Estimates, from a fitted model

Columns: ML-estimated thermal conductivity [W/(cm K)]; ML-estimated modulus of compression [GPa]; ML-estimated Debye temperature [kelvin]; ML-estimated formation enthalpy [eV/atom]; ML-estimated modulus of rigidity [GPa]
LaPSe₂O, 0.0167 44.8 220 -1.84 20.7
Sc₀.₃₈Yb₁.₆₂Ti₂O₇, 0.0223 203 550 -3.57 97
GdAgTe2, 0.0088 43.8 180 -1.04 21.2
GdGaOS, 0.0248 74 280 -2.27 39.3
CuCr₁.₇Sn₀.₃S₄, 0.0185 91 330 -0.77 37.0
SbGeSi₃, 0.096 67 350 0.02 42.5
Ba₁₂Be₁₇O₂₉, 0.0386 105 420 -3.09 48.6
Cu2Ag3GeSb3Se9, 0.00336 39.2 180 -0.25 14.7
C₃N, 0.364 40.2 520 0.19 34.5
Yb₂C₂O₇, 0.0399 112 430 -2.67 53
GaSeBr, 0.0196 20.5 170 -0.92 11.7
K₈TiAs₄, 0.0087 18.7 190 -0.64 8.6
Sr₂GeP₂ (P2₁/c), 0.0180 51 320 -0.99 31.0
Cu₃NbS₃.₈₈Se₀.₁₂, 0.0370 43.3 290 -0.71 25.4
Ba(OH)Cl, 0.0186 36.7 220 -2.39 15.0
BaSnP2, 0.0268 45.2 250 -0.70 23.4
Ca₃GeI₂, 0.0124 27.9 230 -1.40 18.6
SRhSi (Pnma), 0.140 152 510 -0.70 92
Au₃ZrS₃.₉Se₀.₁, 0.0118 49.6 160 -0.62 16.3
CaLaCoRuO₆, 0.0239 140 410 -2.37 61
Rb3YbSi2O7, 0.0266 71 350 -2.98 35.4
Ho₂InNbS₇, 0.0076 66 280 -1.57 33.2
Ce2.95La0.05MnSb5, 0.0177 65 200 -1.00 30.8
K₁₀Rb₂TbPS₁₀, 0.0070 21.5 220 -1.43 9.8
CaSb2S4, 0.0116 30.6 230 -0.86 16.8
TmSbIrPd, 0.102 148 220 -0.86 45.2
MgSiN₀.₆Cs₁.₄Yb₀.₀₂O₀.₀₃, 0.0118 21.0 190 -0.32 13.2
TiGeSe₄, 0.0124 33.9 230 -0.77 22.0
In₅P₃Te₃, 0.0227 43.5 200 -0.39 19.9
ZnSnP₁.₄₉As₀.₅₁ (I-42d), 0.0418 68 330 -0.29 38.3
K3AsO3.1Se0.9, 0.0099 26.0 250 -1.76 12.3
Ba2.2Ca0.8MoNbO8.5, 0.0117 80 360 -2.97 45.2